## BaLa2Gd2O7 in P42/mnm, Ga on Gd's site, in the growth that favours it most
ML-r²SCAN with HSE06 band edges results
remark: further charges may be stable
formation energy with the Fermi level at midgap: 1.26 eV